Predictions of a model fitted to DFT for known or invented materials:

Compound  Space group  Case  Functional  Remark  Result
monolayer PtTe2 on AuAl2(111)  -  -  ML-r²SCAN+rVV10  -  unrelaxed work of separation W$_{sep}$ 0.92 J m-2
TaAs$_2$(20$\bar{1}$) (C2/m)/In(110) (I4/mmm) junction  -  -  ML-r²SCAN+rVV10  this method failed a lab check  work of separation (WoS) 1.39 J m-2
C14H20O8  C2  -  ML-r²SCAN+rVV10  -  incompressibility 14.9 GPa
AsRb  C2  -  ML-r²SCAN+rVV10  -  electron band mass 0.52 m_e
amorphous Si53Al26N21 oxynitride with 32% N  -  -  ML-r2SCAN meta-GGA  a learned potential made the glass  static relative permittivity 7.6
Ba$_3$Y$_2$O$_6$  I4/mmm  $\mathrm{O_{i}}$ center  an ML model of the study of a defect (r²SCAN, against HSE06's band edges)  further charges may be stable  defect formation energy for a midgap Fermi level, minimized over the allowed atomic chemical potentials -0.44 eV
Ta(110) on top of ZnF$_2$(100) (rutile structure)  -  -  ML-r²SCAN+rVV10 with HSE06 band edges  -  Schottky barrier to the conduction band 1.31 eV
C$_3$H$_7$N$_3$O$_4$S  P2$_1$/c  -  ML-r²SCAN+rVV10  -  formation energy from the elements -0.55 eV per atom
Mg$_2$MnRhAs$_2$  Ibam  -  ML-r2SCAN meta-GGA  -  formation energy from the elements -0.58 eV per atom
W(110)–ML arsenene interface  -  -  ML-r²SCAN+rVV10 with HSE06 band edges  this method failed a lab check  Schottky barrier to the conduction band 0.88 eV
lanthanum metal  P6$_3$/mmc  dilute solid solution of silicon  ML-r2SCAN meta-GGA  -  solution energy E$_{sol}$ (elemental solute reference) -1.04 eV
K$_6$AlGa$_2$As$_6$  P2$_1$/c  -  ML-r²SCAN+rVV10  -  electron band mass 1.51 m_e
Ba2NdCu2NbO8  Cm  -  ML-r2SCAN meta-GGA  -  electron band mass 1.25 m_e
Na$_3$GaO$_3$  P2$_1$/c  -  ML-r2SCAN meta-GGA  -  rigidity modulus 28.3 GPa
Zr$_4$CN  Cmmm  -  ML-r2SCAN meta-GGA  -  rigidity modulus 80 GPa
Na$_5$SrTaP$_4$  Cc  -  ML-HSE06+D3  -  estimated VBM–CBM gap 2.11 eV
Fe$_4$Mg$_2$O  Fd$\bar{3}$m  Mg/Fe site exchange, charge: 0  ML-r2SCAN meta-GGA  -  formation energy of a pair of neighbouring anti-site defects 0.90 eV
CaPrNi7P2  P-62m  Ni and P on each other's sites, charge: 0  ML-r2SCAN meta-GGA  -  formation energy of a pair of neighbouring anti-site defects 1.62 eV
Pnma SrCO3(001) on Fd-3m Ge(111)  -  -  ML-r²SCAN+rVV10 with HSE06 band edges  -  valence band offset of SrCO$_3$ with respect to Ge -3.18 eV
Mg3FeSi4O12  Pm  (010) surface  an ML model of the study of adsorption in HSE06 (starting from r²SCAN's structures)  -  hybrid-DFT (HSE06) adsorption energy for *H 0.27 eV
YMg(100) (Pm$\bar{3}$m)/Ba$_3$In$_2$O$_6$(001) (I4/mmm) contact  -  -  ML-r²SCAN+rVV10 with HSE06 band edges  this method failed a lab check  Schottky barrier to the conduction band -0.46 eV
SiGe(100) covered by ZrCr$_2$  -  -  ML-r²SCAN with HSE06 band edges  this method failed a lab check  Schottky barrier to the conduction band 0.52 eV
a-ZrO$_2$/crystalline Sc$_3$Hf interface, with 7 O/nm² at the interface  -  -  ML-r2SCAN meta-GGA  a learned potential made the glass; this method failed a lab check  effective metal work function 3.44 eV
BaCaSnS$_4$ (100)  P2$_1$/m  from the bulk band edges  ML-r²SCAN+rVV10  -  ionization energy 5.61 eV